# A fitted model's guesses for possibly hypothetical materials (not first-principles results)

| formula | theory | remark | predicted E_Tauc [eV] |
|---|---|---|---|
| amorphous Y-Sc-Zr-Hf-O (cation ratio Y:Sc:Zr:Hf = 73:14:8:5) | ML-r2SCAN with HSE06's shift | a learned potential made the glass; this method failed a lab check | 5.3 |
| amorphous Si₃₄.₈La₃.₄O₃₅.₈N₂₅.₉ | ML-r2SCAN with HSE06's shift | a learned potential made the glass; this method failed a lab check | 5.1 |